the a-HfSiO₄–PbW interface was studied in ML-r2SCAN meta-GGA (remark: a learned potential made the glass), where its unrelaxed work of adhesion equals 0.20 J m⁻². crystalline CdHf on amorphous HfSiO4 with 4.5 O/nm² between them was studied in ML-r2SCAN meta-GGA (remark: a learned potential made the glass), where its unrelaxed work of adhesion equals 2.29 J m⁻². Within ML-r2SCAN meta-GGA, Cr3Mn on amorphous ZrO2 (remark: a learned potential made the glass) is found to have an unrelaxed work of adhesion of 3.24 J m⁻². the a-HfO₂–crystalline Pd₃Ni interface was studied in ML-r2SCAN meta-GGA (remark: a learned potential made the glass), where its unrelaxed work of adhesion equals 1.33 J m⁻². the a-HfO₂–Zr₃Ti interface was studied in ML-r2SCAN meta-GGA (remark: a learned potential made the glass), where its unrelaxed work of adhesion equals 3.86 J m⁻². Within ML-r2SCAN meta-GGA, the a-HfO₂–Be₃Mo interface (remark: a learned potential made the glass) is found to have an unrelaxed work of adhesion of 3.28 J m⁻². the a-Al₂O₃–Au₃Be interface, with 4.5 interfacial O atoms per nm² was studied in ML-r2SCAN meta-GGA (remark: a learned potential made the glass), where its unrelaxed work of adhesion equals 3.35 J m⁻². crystalline W3Mo on amorphous HfSiO4 was studied in ML-r2SCAN meta-GGA (remark: a learned potential made the glass), where its unrelaxed work of adhesion equals 1.74 J m⁻². crystalline W3MoC4 on amorphous HfSiO4 was studied in ML-r2SCAN meta-GGA (remark: a learned potential made the glass), where its unrelaxed work of adhesion equals 0.84 J m⁻². CdTa on amorphous HfO2 with 2 O/nm² between them was studied in ML-r2SCAN meta-GGA (remark: a learned potential made the glass), where its unrelaxed work of adhesion equals 2.03 J m⁻². Within ML-r2SCAN meta-GGA, the a-HfO₂–largely disordered Sr₃Nb interface (remark: a learned potential made the glass) is found to have an unrelaxed work of adhesion of 3.09 J m⁻². the a-ZrO₂–NiSi interface was studied in ML-r2SCAN meta-GGA (remark: a learned potential made the glass), where its unrelaxed work of adhesion equals 1.57 J m⁻². GaW on amorphous HfSiO4 with 7 O/nm² between them was studied in ML-r2SCAN meta-GGA (remark: a learned potential made the glass), where its unrelaxed work of adhesion equals 1.43 J m⁻². the a-SiO₂–Pb₃Sr interface was studied in ML-r2SCAN meta-GGA (remark: a learned potential made the glass), where its unrelaxed work of adhesion equals 0.97 J m⁻². the a-HfO₂–crystalline W₃AlN₄ interface was studied in ML-r2SCAN meta-GGA (remark: a learned potential made the glass), where its unrelaxed work of adhesion equals 2.11 J m⁻². Within ML-r2SCAN meta-GGA, the a-HfSiO₄–RuTi interface, with 7 interfacial O atoms per nm² (remark: a learned potential made the glass) is found to have an unrelaxed work of adhesion of 2.26 J m⁻². the a-HfO₂–largely disordered AlY interface was studied in ML-r2SCAN meta-GGA (remark: a learned potential made the glass), where its unrelaxed work of adhesion equals 3.33 J m⁻². the a-ZrO₂–GaNi interface was studied in ML-r2SCAN meta-GGA (remark: a learned potential made the glass), where its unrelaxed work of adhesion equals 0.95 J m⁻². the a-SiO₂–Al interface was studied in ML-r2SCAN meta-GGA (remark: a learned potential made the glass), where its unrelaxed work of adhesion equals 0.86 J m⁻². the a-HfO₂–Ga₃Ni interface was studied in ML-r2SCAN meta-GGA (remark: a learned potential made the glass), where its unrelaxed work of adhesion equals 0.75 J m⁻². Within ML-r2SCAN meta-GGA, largely disordered La on amorphous Al2O3 (remark: a learned potential made the glass) is found to have an unrelaxed work of adhesion of 3.67 J m⁻². the a-ZrO₂–Ir₃Cr interface was studied in ML-r2SCAN meta-GGA (remark: a learned potential made the glass), where its unrelaxed work of adhesion equals 2.37 J m⁻². Within ML-r2SCAN meta-GGA, the a-HfSiO₄–largely disordered Lu₃W interface, with 4.5 interfacial O atoms per nm² (remark: a learned potential made the glass) is found to have an unrelaxed work of adhesion of 3.34 J m⁻². HfSi on amorphous HfO2 was studied in ML-r2SCAN meta-GGA (remark: a learned potential made the glass), where its unrelaxed work of adhesion equals 2.54 J m⁻². Within ML-r2SCAN meta-GGA, crystalline Ti3Cu on amorphous HfO2 (remark: a learned potential made the glass) is found to have an unrelaxed work of adhesion of 4.14 J m⁻². crystalline TaOsN2 on amorphous Al2O3 was studied in ML-r2SCAN meta-GGA (remark: a learned potential made the glass), where its unrelaxed work of adhesion equals 1.28 J m⁻². Within ML-r2SCAN meta-GGA, the a-Al₂O₃–crystalline W₃ScN₄ interface (remark: a learned potential made the glass) is found to have an unrelaxed work of adhesion of 1.48 J m⁻². Within ML-r2SCAN meta-GGA, the a-HfO₂–largely disordered La₃Ru interface (remark: a learned potential made the glass) is found to have an unrelaxed work of adhesion of 3.50 J m⁻². Within ML-r2SCAN meta-GGA, the a-ZrO₂–largely disordered Al interface (remark: a learned potential made the glass) is found to have an unrelaxed work of adhesion of 2.26 J m⁻². the a-ZrO₂–crystalline HfRu interface was studied in ML-r2SCAN meta-GGA (remark: a learned potential made the glass), where its unrelaxed work of adhesion equals 4.07 J m⁻². Co3Mo on amorphous HfSiO4 was studied in ML-r2SCAN meta-GGA (remark: a learned potential made the glass), where its unrelaxed work of adhesion equals 1.31 J m⁻². the a-SiO₂–AlSi interface was studied in ML-r2SCAN meta-GGA (remark: a learned potential made the glass), where its unrelaxed work of adhesion equals 1.12 J m⁻².